Estimated by a model fitted to DFT

Task: estimate the surrogate r2SCAN+rVV10 result for the cubic VN(100)/hexagonal LiPd(0001) interface.
Answer: ideal work of separation 1.82 J/m²

Q: What does surrogate r2SCAN+rVV10 give for the hexagonal Zr5Ge3(10-10)/tetragonal Mo2N(100) interface?
A: The ideal work of separation is 3.68 J/m².

Q: What does surrogate r2SCAN+rVV10 give for the hexagonal Ti(0001)/hexagonal Co(0001) interface?
A: The ideal work of separation is 5.22 J/m².

Q: What does surrogate r2SCAN+rVV10 give for the A15 W(100)/orthorhombic perovskite SrNbO3(010) interface?
A: The ideal work of separation is 3.14 J/m².

Task: estimate the surrogate r2SCAN+rVV10 result for the cubic LaCd(110)/face-centered cubic Ag(111) interface.
Answer: ideal work of separation 1.96 J/m²

Task: estimate the surrogate r2SCAN+rVV10 result for P4/mmm FePt(101) on F-43m BeTe(111)B (remark: this method failed a lab check: work of separation).
Answer: ideal work of separation 1.14 J/m²

Q: What does surrogate r2SCAN+rVV10 give for the cubic ScAl3(110)/hexagonal perovskite Ba5Nb4O15(0001) interface (remark: this method failed a lab check: work of separation)?
A: The ideal work of separation is 0.99 J/m².

Task: estimate the surrogate r2SCAN+rVV10 result for 6H SiC(0001)A on R-3m Ba3Nb2O8(0001).
Answer: ideal work of separation 2.28 J/m²